Estimates for ideal, clean interfaces

I4/mcm Fe2B(001) on Cmcm BaPd(010) / ML-r²SCAN+rVV10 / work of separation (WoS) 1.43 J/m^2
RbTmO2 (0001)/BaCu2O2 (100) interface / ML-r²SCAN+rVV10 / work of separation (WoS) 0.52 J/m^2
Na (110)/ThSe (100) interface / ML-r²SCAN+rVV10 / work of separation (WoS) 0.43 J/m^2
PaN (111)/CaAg (111) interface / ML-r²SCAN+rVV10 / work of separation (WoS) 1.9 J/m^2